Crystal	Space group	Case	Method	Remark	Result
MgSb2	P-3m1	-	ML-r2SCAN	-	modulus of rigidity (G) 16 GPa
Zr<sub>6</sub>C<sub>4</sub>Sb	Cmcm, orthorhombic	-	ML-r2SCAN	-	formation enthalpy -0.9 eV per atom
Li<sub>5</sub>SbO<sub>5</sub>	C2/c, monoclinic	neutral vacant O site (Va<sub>O</sub>), O-rich chemical potentials	ML-r2SCAN+rVV10	-	formation enthalpy 4.0 eV
Ga impurity in HCP Co at T = 600 K	-	-	ML-r2SCAN	-	free energy change per solute atom on segregation from the bulk to grain boundaries -0.2 eV
orthorhombic sodium bromate	Pnma, No. 62	-	ML-r2SCAN	without LO-TO splitting	ω<sub>max</sub>(Γ) 827 cm⁻¹
GeS2	I41/acd	P on S's site	ML-r2SCAN+rVV10 with HSE06 band edges	further charges may be stable	E(0/−1) - E<sub>VBM</sub> 1.8 eV
Te-Zn-O glass (cation ratio Te:Zn = 64:36)	-	-	ML-r2SCAN+rVV10	a learned potential made the glass	dens. 5.5 g cm⁻³
Mn<sub>6</sub>Te<sub>2</sub>SeS<sub>3</sub>	P1, triclinic	S-on-Se antisite defect (S<sub>Se</sub>)	ML-HSE06	further charges may be stable	E(0/−1) - E<sub>VBM</sub> 1.9 eV
Ba on ZnTe(001)	-	-	ML-r2SCAN	-	specific interface energy γ<sub>i</sub> -3.8 J/m²
Ba4As2Te	I41/amd	-	ML-r2SCAN	-	electron band mass 0.4 mₑ
InTe	R-3m, rhombohedral	I substitutional on Te (I<sub>Te</sub>), at the allowed chemical potentials that minimize its formation energy	ML-r2SCAN+rVV10 with HSE06 band edges	further charges may be stable	energy of defect formation with the Fermi level at the gap centre 0.9 eV
monolayer α-In<sub>2</sub>Se<sub>3</sub> (octahedral In down)/Ti<sub>3</sub>C<sub>2</sub>Cl<sub>2</sub>	-	-	ML-r2SCAN+rVV10 with HSE06 band edges	this method failed a lab check	electron barrier height -0.2 eV
Ca<sub>3</sub>GeO	Imma, orthorhombic	interstitial Ca (Ca<sub>i</sub>) diffusion, ion charge: 2, path: the easiest	ML-HSE06 on a learned potential's paths	-	activation barrier for hopping 0.2 eV
rutile-structured SnO<sub>2</sub>(110) covered by Co(0001)	-	-	ML-r2SCAN+rVV10 with HSE06 band edges	-	electron barrier height -0.2 eV
PrYSiO<sub>4</sub>Te	Pbcm, orthorhombic	-	ML-r2SCAN	-	mean linear CTE at room temperature 10 ×10⁻⁶ K⁻¹
Rb(H<sub>2</sub>Se)(SeH)	Cmc2<sub>1</sub>, orthorhombic	-	ML-HSE06	-	estimated energy band gap 4.1 eV